Within ML-r²SCAN+rVV10, vacancy-ordered double perovskite cesium hexachlorotitanate is found to have a modulus of rigidity of 9.0 GPa.
Within ML-r²SCAN+rVV10 with HSE06 band edges, Cr(110) deposited on Li-terminated LiAlO2(101) is found to have an E_c − E_F at the interface of 1.86 eV.
Within ML-r²SCAN, hexagonal BiSc2Ge (P6_3/mmc, #194) is found to have a B_0 of 72 GPa.
non-crystalline Se0.69Ga0.22Ge0.09 was studied in ML-r²SCAN+rVV10 (remark: a learned potential made the glass), where its Young modulus equals 22.3 GPa.
Within ML-r²SCAN+rVV10 on a learned potential's paths, Ba vacancy (V_Ba) diffusion in tetragonal Bi2Os2Ba2O (I4/mmm, #139) (ion charge: 2, path: the easiest) is found to have a migration barrier of 1.46 eV.
A neutral N vacancy in K5(CN2)3 (Im-3m) (N-rich) was studied in ML-r²SCAN, where its formation enthalpy equals -0.11 eV.
orthorhombic Cd2RbSb2Se5O (Pmn2_1, #31) was studied in ML-r²SCAN and r²SCAN+rVV10, where its static dielectric constant κ equals 15.5.
R-3m Cs2O(0001) on Cmcm DyCl3(001), fit 2 was studied in ML-r²SCAN+rVV10 with HSE06 band edges (remark: 4f levels left out), where its hole barrier from Cs2O into DyCl3 equals 3.94 eV.
Within ML-r²SCAN, the (0001) surface of Ca8Os2SO12 (R-3) is found to have a surface formation energy of 1.02 J/m^2.
Within an ML model of a dielectric-dependent hybrid+SOC, β-AlxIn1−xGaO3 (x = 0.75)/β-AlxIn1−xGaO3 (x = 0.5), coherently strained to (010)-oriented β-Al1.25Ga0.75O3 (remark: this method failed a lab check) is found to have a hole barrier from β-Al0.75In0.25GaO3 into β-Al0.5In0.5GaO3 of -0.22 eV.
monoclinic Bi2Ag2Te3S (Cm, #8) was studied in ML-r²SCAN+rVV10, where its B_0 equals 42.7 GPa.
S solute in Ni at 900 K was studied in ML-r²SCAN, where its grain boundary segregation free energy equals -1.19 eV.